Source of all values: a machine-learned model estimating the named method's output, not calculations or measurements. Some random noise has been added.

For an interface holding 12.9 B atoms per square nanometre between Au (001) and monoclinic tungsten trioxide-structured WO3 (001) (remark: not checked against measurements), we find the estimated r2SCAN separation energy per unit area (after relaxation, impurity kept on the side that minimizes the energy) to be 1.0 J m⁻².
We consider NiAl (110) on ζ-Fe2N-structured Mo2C (111) with an amount of Al equivalent to 1/4 ML trapped beneath the film (remark: this method has passed no lab check, and failed one on pairs that react), for which the estimated r2SCAN+rVV10 relaxed work of adhesion is about 2.9 J m⁻².
Result for Mo (110) bonded to Sr-ended orthorhombic perovskite-structured SrHfO3 (010) with H impurities at 6.0e14 cm⁻² in between (remark: not checked against measurements), estimated r2SCAN level, work of separation after relaxation: 0.33 J m⁻².
Evaluating the relaxed separation energy per unit area for Nb (110) bonded to C49-structured HfSi2 (111) with 9.6 atoms/nm² of O in between (remark: this method has passed no lab check, and failed one on pairs that react) with estimated r2SCAN+rVV10 gives 1.36 J m⁻².
